Machine-learning estimates, not calculations

| crystal | functional | interfacial work of separation [J/m2] |
|---|---|---|
| P4/mmm BaNb4O6(001) on Pbcn FeAl3Si2(001) | ML-r²SCAN+rVV10 | 2.27 |